| compound | symmetry | system | theory | remark | IP [eV] |
|---|---|---|---|---|---|
| O1 Se1 Sr2 (110) surface | I-42d | from the bulk band edges | ML-hybrid DFT (HSE06) | - | 4.5 |
| Al1 As1 Ca1 O1 (10-10) surface | P63mc | from the bulk band edges | ML-hybrid DFT (HSE06) | - | 4.6 |
| CO | P41212 | (001) surface, from the bulk band edges | ML-hybrid DFT (HSE06) | - | 8.4 |
| Ba1 Co1 O1 S1 (100) surface | Cmcm | from the bulk band edges | ML-hybrid DFT (HSE06) | - | 4.7 |
| Ag1 Ca1 La1 S2 Se1 (11-20) surface | R3m | from the bulk band edges | ML-DFT (r2SCAN) | - | 4.9 |
| Cl1 Cr1 O4 Pr1 (100) surface | P21/c | from the bulk band edges | ML-hybrid DFT (HSE06) | 4f levels left out | 9.2 |
| Co1 O5 Sc1 Zr1 (100) surface | P21/c | from the bulk band edges | ML-hybrid DFT (HSE06) | - | 7.4 |
| Ba6 Sb8 Se15 (101) surface | I4/m | from the bulk band edges | ML-DFT (r2SCAN) | - | 4.6 |
| Al1 O3 Sc1 (10-10) surface | P63cm | from the bulk band edges | ML-DFT (r2SCAN) | - | 6.1 |
| O37 Si8 Ta14 (10-14) surface | R-3 | from the bulk band edges | ML-r2SCAN+U | - | 4.7 |
| Ba2 F6 Zn1 (101) surface | I4/mmm | from the bulk band edges | ML-hybrid DFT (HSE06) | - | 8.0 |
| As6 K3 Pa1 U2 (111) surface | C2/m | from the bulk band edges | ML-r2SCAN+rVV10 | - | 3.8 |